Surrogate-model predictions for real and hypothetical materials (not calculations)

Calculations on the (10-10) surface of Zn3WO5 (P-62c) (from the bulk band edges) with ML-HSE06 yield a VBM depth below vacuum of 5.3 eV.
With ML-r2SCAN, we obtain for a dilute V solute in Au (Fm-3m) a ΔH_sol (elemental solute reference) of -0.3 eV.